Machine-learning estimates, not calculations

| Compound | Symmetry | System | Functional | Remark | Result |
|---|---|---|---|---|---|
| HfSiO4 | I41/amd | aluminum–sodium defect pair (Al_Si–Na_Hf) | surrogate DFT-HSE06 | - | binding energy (positive if they attract) (Al_Si(-1) + Na_Hf(-1) → Al_Si–Na_Hf(-2)) 0 eV |
| GaAs | - | titanium–vacancy defect pair (Ti_Ga–V_As) | ML-estimated DFT-HSE06 | - | binding energy (positive if they attract) (between neutral defects) 0.99 eV |
| AlN | - | germanium–niobium defect pair (Ge_Al–Nb_Al) | surrogate DFT-HSE06 | shallow levels aren't counted | transition level above valence band (0/-1) 4.33 eV |
| ZnO | - | oxygen–scandium defect pair (O_Zn–Sc_Zn) | estimated DFT-HSE06 | - | binding energy (positive if they attract) (O_Zn(+2) + Sc_Zn(+1) → O_Zn–Sc_Zn(+3)) -0.44 eV |
| CdTe | - | gallium–silicon defect pair (Ga_Cd–Si_Cd) | surrogate DFT-HSE06 | - | binding energy (positive if they attract) (Ga_Cd(+1) + Si_Cd(0) → Ga_Cd–Si_Cd(+1)) 0.21 eV |
| tetragonal rutile SnO2 | - | nickel–vacancy defect pair (Ni_Sn–V_Sn) | ML-estimated DFT-HSE06 | shallow levels aren't counted | transition level above valence band (-1/-2) 2.02 eV |
| C | Fd-3m | B_i migration, diamond-cubic, doubly negative | ML-estimated DFT-r2SCAN | - | migration barrier 2.67 eV |
| monoclinic HfO2 | P21/c | Ti on Hf's site next to interstitial H | estimated DFT-HSE06 | shallow levels aren't counted | transition level below conduction band (-2/-3) 0.11 eV |
| hexagonal La2O3 | P-3m1 | Hf on La's site next to Mo on La's site | surrogate DFT-HSE06 | - | binding energy (positive if they attract) (Hf_La(+1) + Mo_La(-1) → Hf_La–Mo_La(0)) 0.43 eV |
| Sc2O3 | Ia-3 | vacancy-assisted diffusion of substitutional strontium on scandium sites, bixbyite, net charge -4 | ML-estimated DFT-HSE06 | - | migration barrier 2.63 eV |
| ZnTe | - | W_i migration, net charge +6 | surrogate DFT-r2SCAN | - | migration barrier 2.01 eV |
| InGaAs2 | P-4m2 | Li migration by the interstitial mechanism, ordered zinc-blende, charge +1 | ML-predicted DFT-HSE06 | - | migration barrier 0.47 eV |
| zircon (ZrSiO4) | - | potassium–nitrogen defect pair (K_i–N_i) | ML-DFT-HSE06 | shallow levels aren't counted | transition level above valence band (+2/+1) 2.14 eV |
| 4H-SiC | - | bromine–tellurium defect pair (Br_Si–Te_C) | ML-DFT-HSE06 | shallow levels aren't counted | transition level above valence band (+1/0) 2.6 eV |
| θ-Al2O3 | C2/m | O on Al's site next to interstitial H | ML-DFT-HSE06 | - | binding energy (positive if they attract) (O_Al(-1) + H_i(-1) → O_Al–H_i(-2)) 2.69 eV |
| molybdenite (MoS2) | P63/mmc | phosphorus–fluorine defect pair (P_Mo–F_i) | ML-estimated DFT-HSE06 | - | binding energy (positive if they attract) (Fermi level at the conduction band's bottom) -0.23 eV |